Task: estimate the ML-HSE06 result for CuLa2MnO6(10-14) (R-3) (from the bulk band edges).
Answer: ionization energy 6.44 eV

Q: What does ML-r2SCAN with HSE06 band edges give for K on Ba's site in BaRa2MgGe2O8 (P-3m1) (remark: further charges may be stable)?
A: The transition level above valence band (0/-1) is 1.14 eV.

Q: What does an ML model of a learned potential give for melt-quenched amorphous Si0.52La0.48Ox?
A: The density is 4.46 g/cm³.

Q: What does ML-r2SCAN+rVV10 give for a neutral S vacancy defect (Vac_S) in Mg2S8Ta5W (P1) (S-rich)?
A: The formation energy is 3.83 eV.

Q: What does ML-GW (G₀W₀@r2SCAN) give for C3Ca7F8N6 (R3)?
A: The predicted band gap is 7.03 eV.

Task: estimate the ML-r2SCAN+rVV10 result for Sc(NO3)3·5H2O (P-1).
Answer: mean electron effective mass 12.1 m_e

Q: What does ML-r2SCAN give for Ac5Si3(10-10) (P63/mcm)?
A: The work function is 2.61 eV.

Q: What does ML-r2SCAN+U give for AgO7P2Sb (P21/c)?
A: The mean electron effective mass is 1.79 m_e.

Q: What does ML-HSE06 give for MnO4Sb(-111) (P-1) (from the bulk band edges)?
A: The ionization energy is 7.88 eV.

Task: estimate the ML-r2SCAN on a learned potential's paths result for N migration by the vacancy mechanism in LaN2 (P6/mmm) (path: the easiest).
Answer: migration barrier 1.07 eV

Task: estimate the ML-HSE06 result for Na8O6Zr (R-3).
Answer: electronic permittivity 2.80

Task: estimate the ML-r2SCAN with HSE06 band edges result for an interstitial H atom (H_i) in walstromite (BaCa2O9Si3) (at the chemical potential limit most favorable to the defect) (remark: further charges may be stable).
Answer: formation energy with Fermi level in mid gap 1.21 eV

Task: estimate the ML-r2SCAN result for ThCoC2 (Amm2).
Answer: bulk modulus 191 GPa

Q: What does ML-r2SCAN give for Li2PaO4 (Pnma)?
A: The formation energy is -2.80 eV/atom.

Q: What does ML-r2SCAN+rVV10 give for melt-quenched amorphous Al0.33Zn0.27Si0.22Ga0.18Ox (remark: a learned potential made the glass)?
A: The Young's modulus is 100 GPa.

Q: What does ML-r2SCAN give for Hf4ScW (F-43m)?
A: The plasma frequency is 2.66 eV.

Q: What does ML-r2SCAN give for melt-quenched amorphous As–Sb–Te–Se (29 at.% As, 28 at.% Sb, 26 at.% Te and 17 at.% Se) (remark: a learned potential made the glass)?
A: The static dielectric constant is 30.9.

Q: What does an ML model of a dielectric-dependent hybrid + spin-orbit coupling give for LaScO3/PbHf0.5Ti0.5O3 on LSAT(001) (remark: this method failed a lab check)?
A: The hole barrier from the first layer into the second is -0.95 eV.

Q: What does ML-r2SCAN+rVV10 give for amorphous In56W26Zr18 oxide (remark: a learned potential made the glass)?
A: The density is 6.62 g/cm³.

Task: estimate the ML-r2SCAN+D3 result for melt-quenched amorphous Ge–Si–Sb–Te (33 at.% Ge, 6 at.% Si, 30 at.% Sb and 31 at.% Te) (remark: a learned potential made the glass).
Answer: formation energy 0.07 eV/atom

Task: estimate the ML-DD-RSH-CAM result for Mg on Ho's site in Ho2ZnS4 (Pnma) (remark: further charges may be stable; 4f levels left out).
Answer: transition level above valence band (0/-1) 0.58 eV

Q: What does ML-HSE06 + spin-orbit coupling give for the AlSb/AlP0.9375Sb0.0625 heterojunction, (110) orientation, at the in-plane lattice constant of ZnS (remark: this method failed a lab check)?
A: The electron barrier from the first layer into the second is 0.24 eV.

Task: estimate the ML-HSE06 result for Cr3InRe2Te8 (R-3m).
Answer: predicted band gap 0.00 eV

Q: What does ML-r2SCAN+rVV10 give for CH4FMgK3O7P2 (P21/m)?
A: The mean electron effective mass is 0.56 m_e.